Machine-learning estimates

ML-DFT (r2SCAN) gives tetragonal Ag48 Sc1 Y7 Zr8 (I4/mmm) a D(E_F) of 0.525 per eV per atom.

ML-DFT (r2SCAN) predicts that monoclinic Al1 La2 Rh2 (C2/c) has an elastic stiffness constant C66 of 23.2 GPa.